formula	symmetry	case	method	remark	result
LiCuInI3	Cmcm, #63	(001) surface, from the bulk band edges	ML-r²SCAN	-	ionization potential 5.20 eV
LiHfPtIn	F-43m, #216	-	ML-r²SCAN	-	m_h 0.62 m_0
tetragonal Zr9S2 (101)/orthorhombic BaB2Se6 (001) interface	-	-	ML-r²SCAN+rVV10	this method failed a lab check	work of separation per unit area 3.01 J/m^2
Zr0.5Ta0.29Al0.16Si0.05O2.065 glass	-	-	ML-r²SCAN+rVV10	a learned potential made the glass	energy of formation -3.35 eV atom⁻¹
PtGa2/diamond (110) interface	-	-	ML-r²SCAN	-	γ_int 4.30 J/m^2
Ga23C6	I4/mmm, #139	-	ML-r²SCAN	without LO-TO splitting	top zone-centre optical mode 753 cm^-1
AgGePH3Br3	Cc, #9	carriers: holes	ML-HSE06 with spin-orbit coupling where it matters, averaged at 300 K, over all directions	-	direction-averaged hole mass from HSE06 0.62 m_0
MnC6O6N2H6Se2F6	P-1, #2	-	ML-r²SCAN+U+rVV10	-	estimated band gap 3.10 eV